1. Sr4Te3O [P2/c, #13], neutral oxygen vacancy defect, O-rich chemical potentials: ML-r2SCAN+rVV10 defect formation energy 6.10 eV